Estimated by a model fitted to DFT

## Nb5Te4 (100)/Cs2PbCl6 (110) interface
ML-r²SCAN+rVV10 results
remark: this method failed a lab check: work of separation
work of separation: 0.99 J m⁻²

## Pm-3m TmAu(110) on P-6m2 ZrTe(10-10)
ML-r²SCAN+rVV10 results
work of separation: 1.4 J m⁻²

## LaRu2 (111)/CoPt (001) interface
ML-r²SCAN+rVV10 results
work of separation: 3.37 J m⁻²

## Co2Si (100)/NbSe3 (001) interface
ML-r²SCAN+rVV10 results
work of separation: 2.47 J m⁻²

## Tm (10-10)/Pd2B (101) interface
ML-r²SCAN+rVV10 results
work of separation: 3.78 J m⁻²

## Pt3Sn(111) on LiF(110) (rock salt structure)
ML-r²SCAN+rVV10 results
remark: this method failed a lab check: a work of adhesion's change between two substrates
work of separation: 0.59 J m⁻²

## TiO (001)/Sm2O2S (01-11) interface
ML-r²SCAN+rVV10 results
remark: this method failed a lab check: work of separation
work of separation: 2.16 J m⁻²

## Pm-3m ScPt3(100) on C2/m Sr2Ru3O10(10-1)
ML-r²SCAN+rVV10 results
work of separation: 3.72 J m⁻²

## Pm-3m HfIr3(111) on Fm-3m Na2Se(110)
ML-r²SCAN+rVV10 results
remark: this method failed a lab check: work of separation
work of separation: 1.31 J m⁻²

## Ti (0001)/RuO2 (101)
ML-r²SCAN+rVV10 results
remark: this method has passed no lab check, and failed one on pairs that react
work of separation: 7.08 J m⁻²

## Pm-3m Ni3Ge(111) on Pm-3m PdCu3(111)
ML-r²SCAN+rVV10 results
work of separation: 3.93 J m⁻²

## LaYO3 (100)/Ag3PO4 (110) interface
ML-r²SCAN+rVV10 results
work of separation: 1.27 J m⁻²

## Ta(110) on TaN(110) (rock salt structure)
ML-r²SCAN+rVV10 results
remark: this method has passed no lab check, and failed one on pairs that react
work of separation: 4.33 J m⁻²

## LaSn3 (110)/PdS (110) interface
ML-r²SCAN+rVV10 results
remark: this method failed a lab check: work of separation
work of separation: 2.13 J m⁻²

## 4H SiC (10-10)/CsCuO (010) interface
ML-r²SCAN+rVV10 results
work of separation: 0.78 J m⁻²

## Cr3Si (100)/BiF3 (010) interface
ML-r²SCAN+rVV10 results
remark: this method failed a lab check: work of separation
work of separation: 1.27 J m⁻²